Compound & Method & Remark & Energy of formation (E$_{form}$) [eV/atom] \\
\hline
a-Ge$_{0.29}$As$_{0.17}$Se$_{0.33}$S$_{0.21}$ & ML-r2SCAN+D3 & a learned potential made the glass & -0.1 \\
a-Ga$_{0.3}$Sb$_{0.33}$Te$_{0.25}$Se$_{0.12}$ & ML-r2SCAN+D3 & a learned potential made the glass & -0.2 \\
Si18.5La17.8O63.7 glass & ML-DFT-r2SCAN & a learned potential made the glass & -3.4 \\
a-As$_{0.15}$Sb$_{0.27}$Se$_{0.58}$ & ML-r2SCAN+D3 & a learned potential made the glass & -0.1 \\
amorphous Si64Ta30Ti6 oxide & ML-DFT-r2SCAN & a learned potential made the glass & -2.9 \\
a-Ge$_{0.16}$Si$_{0.18}$Te$_{0.66}$ & ML-r2SCAN+D3 & a learned potential made the glass & 0.0 \\
a-GeYTiO$_{x}$N$_{y}$ (Ge:Y:Ti = 49:36:15, O:N = 63:37) & ML-DFT-r2SCAN & a learned potential made the glass & -2.2 \\
amorphous Si90Sr10 oxynitride with 32% N & ML-DFT-r2SCAN & a learned potential made the glass & -2.3 \\
a-Ge$_{0.33}$As$_{0.2}$Te$_{0.47}$ & ML-r2SCAN+D3 & a learned potential made the glass & 0.1 \\
a-Y$_{0.29}$Ge$_{0.12}$Se$_{0.45}$S$_{0.14}$ & ML-r2SCAN+D3 & a learned potential made the glass & -1.3 \\
a-Ga$_{0.46}$Si$_{0.46}$Sb$_{0.08}$ & ML-r2SCAN+D3 & a learned potential made the glass & -0.4 \\
a-LaSrO$_{x}$N$_{y}$ (La:Sr = 82:18, O:N = 80:20) & ML-DFT-r2SCAN & a learned potential made the glass & -2.6 \\